Calculated results with some random noise added

According to approximate HSE06, the S_O substitutional defect next to the F interstitial in monoclinic HfO2 (remark: S_O–F_i can rearrange into a lower defect; the host may rearrange around F_i(0); F_i can rearrange into a lower defect) has a neutral complex dissociation energy of 1.68 eV.